Machine-learning estimates, not calculations

formula  functional  remark  work of separation W_sep [J/m²]
tetragonal Ta2Si(211)/hexagonal Nd2O3(0001) stack  ML-estimated r2SCAN+rVV10  this method failed a lab check: work of separation  1.8
cubic SrF2(111)/orthorhombic Cs2Se3(110) stack  ML-estimated r2SCAN+rVV10  -  0.2
orthorhombic LaYO3(100)/tetragonal AlInAs2(100) [zincblende (110)] stack  ML-estimated r2SCAN+rVV10  -  2
hexagonal PdTe(10-11)/orthorhombic MoO3(100) stack  ML-estimated r2SCAN+rVV10  this method failed a lab check: work of separation  0.4
hexagonal Nb2GaC(0001)/orthorhombic BaH2(100) stack  ML-estimated r2SCAN+rVV10  this method failed a lab check: work of separation  1.9
Au(111) in contact with Na2O(110)  ML-estimated r2SCAN+rVV10  this method failed a lab check: a work of adhesion's change between two substrates  0.9
Pa-3 PdSb2(100) on Fm-3m PrH2(111)  ML-estimated r2SCAN+rVV10  -  1.3
hexagonal Ta5N6(10-10)/cubic LaRu2(100) stack  ML-estimated r2SCAN+rVV10  -  4.1
cubic SrHg(110)/cubic Li2S(110) stack  ML-estimated r2SCAN+rVV10  this method failed a lab check: work of separation  0.9
rhombohedral PdCoO2(0001)/hexagonal La(0001) stack  ML-estimated r2SCAN+rVV10  -  5.4
Fm-3m Cs2SnCl6(110) on Fm-3m RbI(110)  ML-estimated r2SCAN+rVV10  -  0.3
Al(001) in contact with Ti2N(101)  ML-estimated r2SCAN+rVV10  this method has passed no lab check, and failed one on pairs that react  2.9